Values estimated by a neural network for real and hypothetical materials.

When Na2FeBr4 (Cmcm) is calculated with ML-r2SCAN+U, the electron effective mass for density of states calculations is 14.6 mₑ.
When Ca<sub>2</sub>BaSi<sub>3</sub>O<sub>9</sub> (P2<sub>1</sub>) is calculated with ML-r2SCAN shifted to the HSE06 gap, the direct-transition absorption coefficient α(589 nm) is 0.0 per μm.